Estimated by a model fitted to DFT

{"compound": "Ag(001) on ZrC(001) (rock salt structure)", "method": "surrogate r²SCAN+rVV10", "remark": "this method has passed no lab check, and failed one on pairs that react", "interfacial work of separation [J m-2]": 1.53}